Estimated by a model fitted to DFT

Formula  System  Method  Complex binding energy (positive means attraction) for (Sb_Sn-Te_O)[+] from Sb_Sn[+] + Te_O[0] [eV]
rutile SnO2  Te dopant on an O site paired with a Sb dopant on a Sn site  ML-estimated HSE06  0.11